Values estimated by a neural network (not first-principles results):

## Zn32.3Si5.8Al4.5Sn2.2O55.2 glass
ML-r2SCAN+rVV10 results
remark: a learned potential made the glass
Young modulus: 95 GPa

## Bi17.7B13.1Ti7.7Zn6.8O27.4N27.4 glass
ML-r2SCAN+rVV10 results
remark: a learned potential made the glass
Young modulus: 67 GPa

## FeScAlP glass (atomic ratio Fe:Sc:Al:P = 84:4:4:8)
ML-r²SCAN results
remark: a learned potential made the glass; the modulus is about 15% above a fully relaxed glass's
Young modulus: 136 GPa

## TiCH glass (atomic ratio Ti:C:H = 16:52:32, mass density 2.374 g cm⁻³)
ML-r2SCAN+rVV10 results
remark: a learned potential made the glass
Young modulus: 241 GPa

## amorphous Al42Y32Hf26 oxynitride with 23% N
ML-r2SCAN+rVV10 results
remark: a learned potential made the glass
Young modulus: 137 GPa

## amorphous Ga96Zr4 oxide
ML-r2SCAN+rVV10 results
remark: a learned potential made the glass
Young modulus: 119 GPa

## Hf21.6Al9.4Zr8.2O34.6N26.1 glass
ML-r2SCAN+rVV10 results
remark: a learned potential made the glass
Young modulus: 161 GPa

## W19.2Si8Sr7.7O32.5N32.5 glass
ML-r2SCAN+rVV10 results
remark: a learned potential made the glass
Young modulus: 93 GPa

## GaGeAsSe glass (atomic ratio Ga:Ge:As:Se = 14:42:20:24)
ML-r2SCAN+rVV10 results
remark: a learned potential made the glass
Young modulus: 52 GPa

## FeTaB glass (atomic ratio Fe:Ta:B = 30:7:63)
ML-r²SCAN results
remark: a learned potential made the glass; the modulus is about 15% above a fully relaxed glass's
Young modulus: 251 GPa

## CoSiB glass (atomic ratio Co:Si:B = 25:66:9)
ML-r²SCAN results
remark: a learned potential made the glass; the modulus is about 15% above a fully relaxed glass's
Young modulus: 132 GPa

## Si24.6Al16.4O29.5N29.5 glass
ML-r2SCAN+rVV10 results
remark: a learned potential made the glass
Young modulus: 179 GPa

## Al12.4Ti11Hf7.4Zr4.6O64.6 glass
ML-r2SCAN+rVV10 results
remark: a learned potential made the glass
Young modulus: 142 GPa

## Ti22.7Zr3.6Si3.6Ta3O67.2 glass
ML-r2SCAN+rVV10 results
remark: a learned potential made the glass
Young modulus: 113 GPa

## Al28.1Zr9.9O62 glass
ML-r2SCAN+rVV10 results
remark: a learned potential made the glass
Young modulus: 151 GPa

## Zr16.8Y10.6La9.2O63.4 glass
ML-r2SCAN+rVV10 results
remark: a learned potential made the glass
Young modulus: 113 GPa

## AsSbSe glass (atomic ratio As:Sb:Se = 36:21:43)
ML-r2SCAN+rVV10 results
remark: a learned potential made the glass
Young modulus: 19 GPa

## Lu22Sc14.2Zr3.1O60.6 glass
ML-r2SCAN+rVV10 results
remark: a learned potential made the glass
Young modulus: 127 GPa

## Al28.5Ti8.4Si3.2O47.9N12 glass
ML-r2SCAN+rVV10 results
remark: a learned potential made the glass
Young modulus: 161 GPa

## Zn11.3Si10.9Sn7.4W5.6O64.8 glass
ML-r2SCAN+rVV10 results
remark: a learned potential made the glass
Young modulus: 73 GPa

## amorphous Al48Si27Mg25 oxide
ML-r2SCAN+rVV10 results
remark: a learned potential made the glass
Young modulus: 115 GPa

## Ge28.8Mg10.6O45.4N15.1 glass
ML-r2SCAN+rVV10 results
remark: a learned potential made the glass
Young modulus: 97 GPa

## NbMo glass (atomic ratio Nb:Mo = 66:34, mass density 2.618 g cm⁻³)
ML-r2SCAN+rVV10 results
remark: a learned potential made the glass
Young modulus: 156 GPa

## amorphous Fe39Co25B36
ML-r²SCAN results
remark: a learned potential made the glass; the modulus is about 15% above a fully relaxed glass's
Young modulus: 216 GPa